Machine-learning estimates for real and hypothetical materials (not first-principles results)

formula; symmetry; case; theory; remark; result
Y₈SiTe₃Se₃; R3̄m; neutral Te vacancy, Te-rich; ML-r2SCAN+rVV10; -; formation energy 4.13 eV
Os(0001) on SrF2(111) (fluorite structure); -; -; ML-r2SCAN+rVV10 with HSE06 band edges; -; electron barrier 3.80 eV
amorphous Si95Ca5 oxynitride with 50% N; -; -; ML-DFT-r2SCAN; a learned potential made the glass; static dielectric constant 6.70
Al0.0625Ga0.9375As0.5625Sb0.4375/In0.8125Ga0.1875As0.75P0.25 on InP(001); -; -; ML-HSE06 + SOC; this method failed a lab check; electron barrier from the first layer into the second -0.48 eV
Ti2Mn3Sb2; R3m; neutral Mn vacancy, Mn-rich; ML-DFT-r2SCAN; -; formation energy 0.20 eV
cubic pyrochlore Tm₂Ge₂O₇; -; -; ML-DFT-r2SCAN; without LO-TO splitting; highest zone-center phonon 785 cm⁻¹
Sc₉Ni₁₀Ge₁₀(0 0 1) surface; Immm; -; ML-DFT-r2SCAN; -; surface energy 1.63 J/m²
Ag2CdZn3Ga2S8; P1; Eu on Ag's site; ML-r2SCAN with HSE06 band edges; further charges may be stable; transition level above valence band (+1/0) 2.46 eV
Ga₂Fe₂Si₂B; I4/mmm; -; ML-DFT-r2SCAN; -; phonon-limited resistivity at 300 K 42.2 μΩ cm
NaCuAl₂S₄; Pc; -; ML-r2SCANh; -; predicted band gap 3.49 eV
K(110) on LiNbO3(11−20) (lithium niobate structure); -; -; ML-r2SCAN+rVV10 with HSE06 band edges; -; electron barrier 0.27 eV
amorphous Si86Sc8Mg6 oxynitride with 21% N; -; -; an ML model of a learned potential; -; density 2.55 g/cm³
β-Al₀.₂₅In₀.₂₅Ga₁.₅O₃/β-(Al₀.₇₅In₀.₂₅)₂O₃ heterostructure on a (2̄01) β-Al₁.₅Ga₀.₅O₃ substrate; -; -; an ML model of a dielectric-dependent hybrid + SOC; this method failed a lab check; electron barrier from the first layer into the second 0.88 eV
Al(100)/LaRu₂(100) stack; -; -; ML-r2SCAN+rVV10; this method failed a lab check; work of separation 3.92 J/m²
K2(OH)Cl; P21/m; -; ML-DFT-r2SCAN; -; bulk modulus 20.0 GPa
amorphous (SiO₂)₀.₆₄(MgO)₀.₃₆; -; -; ML-DFT-r2SCAN; a learned potential made the glass; predicted gap with tail states 4.35 eV
amorphous (HfO₂)₀.₇₀₁(Al₂O₃)₀.₂₀₁(Ta₂O₅)₀.₀₉₇; -; -; ML-r2SCAN+rVV10; a learned potential made the glass; density 7.75 g/cm³
LuSi(2 1 0) surface; Pnma; -; ML-DFT-r2SCAN; -; work function 3.86 eV
Nb₅In(1 0 0) surface; Cmmm; -; ML-DFT-r2SCAN; -; work function 4.52 eV
Pt3SnH; Pm-3m; -; ML-r2SCAN, quasi-harmonic to first order; -; mean linear thermal expansion at 300 K by r2SCAN 15.7 10⁻⁶/K
BTe; C2/m; (10-1) surface; ML-r2SCAN+rVV10; -; surface energy 0.20 J/m²
AlSbSiO₆; P4₂nm; -; ML-DFT-r2SCAN; -; bulk modulus 256 GPa
KCdB₃O₆(1 1 1) surface; C2/c; -; ML-DFT-r2SCAN; -; ionization energy 5.63 eV
In₀.₁₈₇₅Ga₀.₈₁₂₅As₀.₁₈₇₅Sb₀.₈₁₂₅/InAlAs (62.5% In) heterostructure on a (001) InP substrate; -; -; ML-HSE06 + SOC; this method failed a lab check; electron barrier from the first layer into the second -0.27 eV